Q: What does ML-r2SCAN+rVV10 give for Pt3TiHf2O12 (0001) (space group P3)?
A: The VBM depth below vacuum is 7.30 eV.

Task: estimate the ML-r²SCAN result for a (11-20) slab of Mg3BN3 (magnesium boron nitride) (space group P63/m).
Answer: VBM depth below vacuum 3.78 eV

Task: estimate the ML-r²SCAN result for Ru2Sc2Be5O13 (1 3 1) (space group Cmcm).
Answer: VBM depth below vacuum 6.13 eV

Task: estimate the ML-r2SCAN+U result for clinopyroxene cobalt metagermanate (1 1 0).
Answer: VBM depth below vacuum 6.35 eV

Q: What does ML-r2SCAN+rVV10 give for the (1-11) surface of CuP15 (space group P-1)?
A: The VBM depth below vacuum is 5.40 eV.

Q: What does ML-r2SCAN+rVV10 give for InZnCsAs2 (0 0 1) (space group P42/mmc)?
A: The VBM depth below vacuum is 1.53 eV.

Q: What does ML-r2SCAN+rVV10 give for C10H8FNO4 (0 1 1) (space group P-1)?
A: The VBM depth below vacuum is 6.04 eV.

Q: What does ML-r2SCAN+rVV10 give for Ga2TlCsTe3 (1 3 1) (space group P2/m)?
A: The VBM depth below vacuum is 4.30 eV.